ML estimates for known or invented materials (not calculations).

Formula  Space group  Method  Remark  Result
interface of gallium arsenide with Al0.6875Ga0.3125As0.875P0.125 on a (001) In0.25Al0.75P substrate  -  ML-HSE06 + SOC  this method failed a lab check  conduction band offset ΔEc (positive if lower in GaAs) 0.01 eV
Ca(XeF2)2(SbF6)2  Pbam  ML-DFT-r2SCAN  -  high-frequency dielectric constant ε∞ (r2SCAN) 2.15
NdAgPb  P63mc  ML-DFT-HSE06  4f levels left out  predicted band-gap energy 0.00 eV
strontium zirconate (100) [Pm-3m] covered by tungsten disilicide (001) [I4/mmm]  -  ML-r²SCAN+rVV10  this method failed a lab check  work of separation W_sep 1.84 J m-2